Machine-learning estimates, not calculations

| compound | theory | remark | work of separation W<sub>sep</sub> [J/m^2] |
|---|---|---|---|
| P21/c MoO2(010) on Fm-3m Al(110) | ML-estimated r2SCAN+rVV10 | - | 2 |
| tetragonal Ti<sub>4</sub>O<sub>5</sub>(100)/cubic Fe(100) stack | ML-estimated r2SCAN+rVV10 | - | 3.6 |
| hexagonal Nb<sub>3</sub>Se<sub>4</sub>(11-20)/orthorhombic BaH<sub>2</sub>(011) stack | ML-estimated r2SCAN+rVV10 | this method failed a lab check: work of separation | 0.8 |
| β-Mo<sub>2</sub>N(001)/hexagonal Hf(10-10) stack | ML-estimated r2SCAN+rVV10 | - | 4.2 |
| orthorhombic IrSi(010)/tetragonal Sn(110) stack | ML-estimated r2SCAN+rVV10 | - | 2.3 |
| W(110) on Mo2N(001) (anti-anatase structure) | ML-estimated r2SCAN+rVV10 | this method has passed no lab check, and failed one on pairs that react | 4.5 |
| R-3 Mo3Te4(01-12) on Fm-3m Co(110) | ML-estimated r2SCAN+rVV10 | - | 1.9 |
| NiAl(110) on YAlO3(001) (orthorhombic perovskite structure) | ML-estimated r2SCAN+rVV10 | this method failed a lab check: a work of adhesion's change between two substrates | 1.7 |
| orthorhombic CaTi<sub>2</sub>O<sub>4</sub>(021)/C15 PrMg<sub>2</sub>(111) stack | ML-estimated r2SCAN+rVV10 | - | 2.6 |
| antifluorite Rh<sub>2</sub>P(110)/tetragonal MnF<sub>2</sub>(100) stack | ML-estimated r2SCAN+rVV10 | this method failed a lab check: work of separation | 0.5 |
| P63/mmc Zr(10-11) on Pm-3m Ni3Si(110) | ML-estimated r2SCAN+rVV10 | - | 4.7 |
| hexagonal Pm(0001)/orthorhombic SrZnO<sub>2</sub>(100) stack | ML-estimated r2SCAN+rVV10 | this method failed a lab check: work of separation | 1.9 |
| Nb(110) on N-ended TaN(11−21) (ε-TaN structure) | ML-estimated r2SCAN+rVV10 | this method has passed no lab check, and failed one on pairs that react | 4 |
| hexagonal Ru(10-11)/tetragonal HfO<sub>2</sub>(001) stack | ML-estimated r2SCAN+rVV10 | this method failed a lab check: work of separation | 1.7 |
| Cmce Ga(111) on Immm CsO(011) | ML-estimated r2SCAN+rVV10 | this method failed a lab check: work of separation | 0.4 |
| P42/mnm MoO2(101) on Pm-3m CoAl(100) | ML-estimated r2SCAN+rVV10 | - | 3.8 |
| PbF<sub>2</sub>(110) (fluorite type)–Zr(0001) interface | ML-estimated r2SCAN+rVV10 | this method failed a lab check: a work of adhesion's change between two substrates | 2.5 |
| tetragonal Sn(100)/rhombohedral Ag<sub>3</sub>AsSe<sub>3</sub>(11-20) stack | ML-estimated r2SCAN+rVV10 | this method failed a lab check: work of separation | 0.7 |
| fluorite-type NiSi<sub>2</sub>(111)/monoclinic TaS<sub>3</sub>(10-1) stack | ML-estimated r2SCAN+rVV10 | - | 0.4 |
| Cmcm BaPdS2(110) on P63/mmc MoS2(0001) | ML-estimated r2SCAN+rVV10 | - | 0.4 |
| Al-terminated Ti<sub>2</sub>AlC(0001) (211 MAX type)–In(101) interface | ML-estimated r2SCAN+rVV10 | this method has passed no lab check, and failed one on pairs that react | 1.4 |
| rhombohedral Bi(0001)/β-KBiS<sub>2</sub>(10-14) stack | ML-estimated r2SCAN+rVV10 | this method failed a lab check: work of separation | 0.3 |
| tetragonal TiH<sub>2</sub>(101)/hexagonal Pd<sub>2</sub>Si(10-10) stack | ML-estimated r2SCAN+rVV10 | - | 2.2 |
| marcasite-type NiSb<sub>2</sub>(010)/cubic CdTe(110) stack | ML-estimated r2SCAN+rVV10 | this method failed a lab check: work of separation | 0.5 |
| ZrO<sub>2</sub>(001) (baddeleyite structure)–Sc(0001) interface | ML-estimated r2SCAN+rVV10 | this method failed a lab check: a work of adhesion's change between two substrates | 2.7 |
| Fd-3m NdMg2(100) on I-4m2 KGa3(112) | ML-estimated r2SCAN+rVV10 | this method failed a lab check: work of separation | 1.9 |
| cubic SrMg(111)/TaN(10-10) (P-6m2) stack | ML-estimated r2SCAN+rVV10 | - | 1.8 |
| monoclinic ZrTe<sub>3</sub>(001)/trigonal CaI<sub>2</sub>(0001) stack | ML-estimated r2SCAN+rVV10 | this method failed a lab check: work of separation | 0.2 |
| fcc Cu(100)/α-V<sub>3</sub>S(100) stack | ML-estimated r2SCAN+rVV10 | - | 3 |
| hexagonal Mg(10-10)/rhombohedral NdAlO<sub>3</sub>(10-11) stack | ML-estimated r2SCAN+rVV10 | this method failed a lab check: work of separation | 1.2 |
| Im-3m Mo(110) on P6/mmm LaZn5(11-21) | ML-estimated r2SCAN+rVV10 | - | 3.4 |
| hexagonal Zr<sub>5</sub>Al<sub>3</sub>C(10-10)/tetragonal NdOBr(001) stack | ML-estimated r2SCAN+rVV10 | this method failed a lab check: work of separation | 0.4 |